ML-r2SCAN+rVV10 gives a RbH(100)/AlInAs$_{2}$(001) [zincblende (100)] stack (remark: this method failed a lab check) a work of separation W$_{sep}$ of 0.79 J/m2.
ML-r2SCAN+rVV10 predicts that Cmmm Nb5B6(010) on Pnma Ca2SiO4(010), fit 2 (remark: this method failed a lab check) has a work of separation W$_{sep}$ of 1.44 J/m2.
ML-r2SCAN+rVV10 gives a TaN(10$\bar{1}$1) (P$\bar{6}$m2)/orthorhombic CsPbBr$_{3}$(010) stack (remark: this method failed a lab check) a work of separation W$_{sep}$ of 1.94 J/m2.
ML-r2SCAN+rVV10 predicts that a Ta(110)/LaOS(110) stack (remark: this method failed a lab check) has a work of separation W$_{sep}$ of 2.44 J/m2.
ML-r2SCAN+rVV10 predicts that Pnnm CaCl2(010) on I-42d CuInS2(110) (remark: this method failed a lab check) has a work of separation W$_{sep}$ of 0.52 J/m2.
ML-r2SCAN+rVV10 gives a TaO$_{2}$(100)/Y$_{2}$C$_{3}$(100) stack (remark: this method failed a lab check) a work of separation W$_{sep}$ of 1.74 J/m2.
ML-r2SCAN+rVV10 predicts that Fm-3m K2PtCl6(100) grown on P21/c Ba3P14(010) (remark: this method failed a lab check) has a work of separation W$_{sep}$ of 0.19 J/m2.
ML-r2SCAN+rVV10 gives a Mo(100)/hexagonal GaN(11$\bar{2}$0) stack (remark: this method failed a lab check) a work of separation W$_{sep}$ of 3.19 J/m2.
ML-r2SCAN+rVV10 predicts that a ZnSnP$_{2}$(110)/MoSe$_{2}$(0001) stack (remark: this method failed a lab check) has a work of separation W$_{sep}$ of 0.27 J/m2.
ML-r2SCAN+rVV10 gives an IrAs$_{3}$(100)/cubic SrZrO$_{3}$(100) stack (remark: this method failed a lab check) a work of separation W$_{sep}$ of 0.99 J/m2.
ML-r2SCAN+rVV10 predicts that P63mc AlN(10-10) on I-42d CuGaSe2(110) (remark: this method failed a lab check) has a work of separation W$_{sep}$ of 1.18 J/m2.
ML-r2SCAN+rVV10 predicts that a ScS(100)/Cu$_{3}$Au(111) stack (remark: this method failed a lab check) has a work of separation W$_{sep}$ of 1.62 J/m2.
ML-r2SCAN+rVV10 predicts that a Tl(0001)/BaZrO$_{3}$(100) stack (remark: this method failed a lab check) has a work of separation W$_{sep}$ of 0.62 J/m2.
ML-r2SCAN+rVV10 gives Fm-3m Li2Te(111) on I4mm BaSrTi2O6(100) [perovskite (110)] (remark: this method failed a lab check) a work of separation W$_{sep}$ of 0.72 J/m2.
ML-r2SCAN+rVV10 gives an Ag$_{2}$GeS$_{3}$(010)/tetragonal BaTiO$_{3}$(210) stack (remark: this method failed a lab check) a work of separation W$_{sep}$ of 1.16 J/m2.
ML-r2SCAN+rVV10 predicts that a LaMg(100)/MgSb$_{2}$O$_{6}$(100) stack (remark: this method failed a lab check) has a work of separation W$_{sep}$ of 4.74 J/m2.
ML-r2SCAN+rVV10 gives P63mc AlN(0001)B on P63/mmc MoSe2(0001) (remark: this method failed a lab check) a work of separation W$_{sep}$ of 0.65 J/m2.
ML-r2SCAN+rVV10 predicts that Fm-3m Pt(111) on P63mc CdS(10-10) (remark: this method failed a lab check) has a work of separation W$_{sep}$ of 1.62 J/m2.
ML-r2SCAN+rVV10 predicts that Pnma LaGaO3(001) on I4mm BaSrTi2O6(100) [perovskite (110)] (remark: this method failed a lab check) has a work of separation W$_{sep}$ of 3.13 J/m2.
ML-r2SCAN+rVV10 gives Fm-3m NaCl(110) on P63mc GaN(0001)A, fit 2 (remark: this method failed a lab check) a work of separation W$_{sep}$ of 0.96 J/m2.
ML-r2SCAN+rVV10 gives a CdTe(111)B/GaGeTe(0001) stack (remark: this method failed a lab check) a work of separation W$_{sep}$ of 0.28 J/m2.
ML-r2SCAN+rVV10 predicts that a TaN(10$\bar{1}$0) (P$\bar{6}$2m)/Ba$_{2}$MgWO$_{6}$(110) stack, coincidence cell 2 (remark: this method failed a lab check) has a work of separation W$_{sep}$ of 2.30 J/m2.
ML-r2SCAN+rVV10 gives an In$_{6}$S$_{7}$(001)/rhombohedral LaAlO$_{3}$(11$\bar{2}$0) stack (remark: this method failed a lab check) a work of separation W$_{sep}$ of 0.84 J/m2.
ML-r2SCAN+rVV10 gives a PrMg$_{2}$(110)/Y$_{2}$O$_{3}$(110) stack (remark: this method failed a lab check) a work of separation W$_{sep}$ of 1.47 J/m2.